Estimated by a model fitted to DFT

surrogate DFT-r2SCAN run on orthorhombic YF3, cobalt interstitial migration, q=+3 finished: migration barrier = 2.08 eV
estimated DFT-HSE06 run on α-quartz SiO2, defect pair of silicon-site zirconium and an interstitial chromium atom finished: binding energy (positive if they attract) (Fermi level at the valence band's top) = 0.41 eV
surrogate DFT-HSE06 run on bixbyite In2O3, defect pair of oxygen-site sulfur and an interstitial hydrogen atom finished: binding energy (positive if they attract) (S_O(+2) + H_i(+1) → S_O–H_i(+3)) = -0.45 eV
surrogate DFT-HSE06 run on wurtzite ZnO (space group P63mc), In on Zn's site next to P on Zn's site finished: binding energy (positive if they attract) (In_Zn(+1) + P_Zn(+3) → In_Zn–P_Zn(+4)) = -1.26 eV
ML-DFT-r2SCAN run on ordered zincblende GaInAs2, titanium interstitial migration, q=+1 finished: migration barrier = 0.96 eV
ML-predicted DFT-HSE06 run on ZnGaInO4 (space group P2/m), defect pair of oxygen-site nitrogen and zinc-site rhenium, an ordered alloy finished: binding energy (positive if they attract) (N_O(0) + Re_Zn(+2) → N_O–Re_Zn(+2)) = 1.37 eV
ML-predicted DFT-HSE06 run on 2H-MoS2 (space group P63/mmc), defect pair of molybdenum-site rhenium and molybdenum-site rhenium finished: binding energy (positive if they attract) (Re_Mo(+1) + Re_Mo(+1) → Re_Mo–Re_Mo(+2)) = -0.55 eV
estimated DFT-HSE06 run on monoclinic ZrO2, defect pair of zirconium-site germanium and zirconium-site tin finished: binding energy (positive if they attract) (Ge_Zr(+1) + Sn_Zr(0) → Ge_Zr–Sn_Zr(+1)) = 0.24 eV
ML-DFT-HSE06 run on diamond-cubic C, carbon-vacancy-assisted migration of carbon-site yttrium, q=+3 finished: migration barrier = 7.54 eV
ML-DFT-HSE06 run on GaN, defect pair of gallium-site copper and gallium-site scandium finished: binding energy (positive if they attract) (between neutral defects) = 0.08 eV
ML-predicted DFT-HSE06 run on rutile SnO2 (space group P42/mnm), Ba on Sn's site next to Hf on Sn's site finished: binding energy (positive if they attract) (Ba_Sn(+1) + Hf_Sn(0) → Ba_Sn–Hf_Sn(+1)) = 0.57 eV
estimated DFT-HSE06 run on monoclinic HfO2 (space group P21/c), interstitial N next to interstitial N finished: binding energy (positive if they attract) (N_i(0) + N_i(0) → N_i–N_i(0)) = 1.87 eV